README: all listed values are machine-learned estimates of what the stated method would give and should not be cited as calculations or measurements. Some random noise has been added.

Going by ML-predicted DFT-HSE06, the binding energy (positive if they attract) (between neutral defects) for Se replacing O adjacent to a F interstitial defect in θ-alumina should be -0.42 eV.
For Al_Cu–Mo_i in cuprite cuprous oxide, ML-predicted DFT-HSE06 gives the association energy for neutral defects (isolated defects minus complex) as 2.0 eV.
When the (Agᵢ + F_{As}) complex in CuAu-I ordered InGaAs₂ (ordered mixed crystal) is treated with ML-predicted DFT-HSE06, the pair binding energy (neutral pair from neutral constituents, positive if bound) is 1.3 eV.
For the binding energy E_b (neutral pair from neutral constituents, energy released on pairing) for Cr on In's site next to H on O's site in bixbyite In2O3 (Ia-3), the ML-predicted DFT-HSE06 value is -0.5 eV.
Going by ML-predicted DFT-HSE06, the binding energy (positive if they attract) (between neutral defects) for a Hf–Te defect pair (Hf_Ga–Te_Sb) in zincblende gallium antimonide (F-43m, cubic) should be 0.6 eV.
The value we adopt for the ML-predicted DFT-HSE06 complex binding energy for neutral defects (energy cost of separating the pair) of the Hf-Si pair (Hf$_\text{i}$–Si$_\text{Al}$) in alpha-alumina is 1.9 eV.
